Neural-network predictions for known or invented materials (not simulated directly).

Crystal, Symmetry, Method, Formation energy [eV/atom]
Fr2Cd3S4, P1, ML-r2SCAN+rVV10, -1.02